Values estimated by a neural network for known or invented materials (not calculations).

When amorphous Ni55Si26Ta19 is calculated with ML-r2SCAN (remark: a learned potential made the glass), the ΔE_form is -0.4 eV atom⁻¹.
When Be2MgSe3 in Cmc2_1, No. 36 is calculated with ML-HSE06, the optical permittivity ε_opt is 5.1.
We ran ML-r2SCAN on the Hf–Mg exchange defect in Hf2Mg12P7 in P-6, No. 174 (charge: 0) and found that its site-exchange energy for two neighboring atoms is 0.8 eV.
We ran ML-r2SCAN on Fe4MgNSr2 in P4mm, No. 99 and found that its ΔEf is -0.1 eV atom⁻¹.